Predictions of a model fitted to DFT for known or invented materials (not first-principles results)

* Mo alloyed with Ba (T = 500 K): ML-r²SCAN free energy of segregation to grain boundaries -2.56 eV
* Ru alloyed with Sb (T = 600 K): ML-r²SCAN free energy of segregation to grain boundaries -0.78 eV